Estimated by a model fitted to DFT

estimated HSE06 predicts that a missing Si atom next to interstitial Cl in 4H-SiC has a binding energy of the pair in charge state 0 of 3.93 eV. ML-predicted HSE06 predicts that a single La atom replacing Ga next to K occupying one Ga site in zinc-blende GaAs has an association energy for K_Ga(0) + La_Ga(0) → K_Ga–La_Ga(0) of 0.29 eV. surrogate HSE06 predicts that boron substituting for zirconium paired with a vacancy on the oxygen site in monoclinic ZrO2 has a defect-pair binding energy for B_Zr(-1) + v_O(+1) → B_Zr–v_O(0) of 1.03 eV. ML-predicted HSE06 gives one Fe atom in an interstitial position adjacent to substitutional Sn on the Si site in c-Si an energy gain upon Sn_Si(0) + Fe_i(0) → Sn_Si–Fe_i(0) of -0.01 eV.